Surrogate-model predictions

We ran ML-r2SCAN+rVV10 on β-gallia-structured Al2O3 (100) with a Cu (111) overlayer (remark: this method failed a lab check: a work of adhesion's change between two substrates) and found that its separation work is 0.54 J/m^2. When Zn(0001) on RuB2(110) (ruthenium diboride structure) is calculated with ML-r2SCAN+rVV10 (remark: this method has passed no lab check, and failed one on pairs that react), the separation work is 1.94 J/m^2.